crystal; symmetry; system; method; remark; result
ErTiSb; I4/mmm, tetragonal; neutral point defect Va_Er, Er-rich regime; ML-r²SCAN+rVV10; -; defect formation enthalpy ΔHf 2.88 eV
Sc2Co3Ga; P63/mmc; (0001) surface; ML-DFT-r2SCAN; -; surface energy per unit area 1.90 J m⁻²
ErFeBa2; Amm2, orthorhombic; -; ML-DFT-r2SCAN; without LO-TO splitting; maximum zone-center phonon frequency (no LO-TO splitting) 202 1/cm
K3Y3U4O16; P1, triclinic; -; ML-r²SCAN+rVV10; -; ΔHf -3.42 eV atom⁻¹
LaBe3As3; P42/mmc, tetragonal; -; ML-r²SCAN+rVV10; -; bulk modulus B0 79 GPa
V(110)/MgTiO3(10−14) (ilmenite type); -; -; ML-r²SCAN+rVV10 with HSE06 band edges; -; electron barrier height 0.83 eV
ZnO(000-1)/V2H interface; -; -; ML-r²SCAN with HSE06 band edges; this method failed a lab check; electron barrier height 0.15 eV
amorphous 50ZnO-33CaO-17HfO2 (mol%); -; -; ML-DFT-r2SCAN; a learned potential made the glass; static k value 14.4
KBrO2F2; Pca21, orthorhombic; -; ML-DFT-r2SCAN; without LO-TO splitting; maximum zone-center phonon frequency (no LO-TO splitting) 883 1/cm
amorphous Ga7As29Te48S16; -; -; ML-r²SCAN+D3; a learned potential made the glass; ΔEf -0.02 eV atom⁻¹
Ta4CuGa (110); I422, tetragonal; -; ML-DFT-r2SCAN; -; H adsorption energy (r2SCAN) -1.08 eV
film of amorphous Be0.5Ta0.5O1.5N0.17 on GaAs; -; -; ML-r²SCAN with hybrid band edges; "a learned potential made the glass; this method failed a lab check"; conduction-edge offset (Be0.5Ta0.5O1.5N0.17 relative to GaAs) 1.31 eV
amorphous 30.7B2O3-37.9CaO-31.4SiO2 (mol%); -; -; ML-r²SCAN+rVV10; a learned potential made the glass; ρ 2.49 g/cm³
SrTiMn6; I4/mmm, tetragonal; -; ML-DFT-r2SCAN; -; bulk modulus B0 51.4 GPa
KLaTe2(10-14) [R-3m] with a BN(0001) [P63/mmc] overlayer; -; -; ML-r²SCAN+rVV10; this method failed a lab check; work of separation (WoS) 0.29 J m⁻²
Tb6MnGa2Te7; P21/c, monoclinic; -; ML-r²SCAN+rVV10; 4f levels left out; predicted band-gap energy 0.00 eV
Cd0.75Zn0.25Se/ZnSe0.9375S0.0625 heterostructure, pseudomorphic on Zn0.25Cd0.75Se(001); -; -; ML-HSE06+SOC; this method failed a lab check; valence band offset Ev(Zn0.25Cd0.75Se) − Ev(ZnS0.0625Se0.9375) -0.19 eV
Ag2AlGaO4; P2; -; ML-DFT-r2SCAN; -; average LTC at 300 K excluding isotope scattering, from r2SCAN Boltzmann transport calculations 8.1 W/mK
Sc6CuIn5; R3m; -; ML-DFT-r2SCAN; -; Drude plasma frequency 2.74 eV
MnTi7O16 (111); Fm-3m, cubic; -; ML-DFT-r2SCAN; -; surface energy per unit area 0.94 J m⁻²
SrSnO3/KTaO3 heterostructure, pseudomorphic on K0.5Na0.5NbO3(001); -; -; an ML model of a dielectric-dependent hybrid+SOC; this method failed a lab check; conduction band offset Ec(KTaO3) − Ec(SrSnO3) -0.39 eV
HfW2; Fd-3m; (311) surface; ML-RPBE; -; RPBE adsorption energy of N -2.91 eV
BaTiO3(100) [P4mm] with a MgSc2S4(110) [Fd-3m] overlayer; -; -; ML-r²SCAN+rVV10; this method failed a lab check; work of separation (WoS) 0.96 J m⁻²
BaGa4O7; P63/m; (10-11) surface, from the bulk band edges; ML-DFT-r2SCAN; -; E_vac − E_VBM 6.71 eV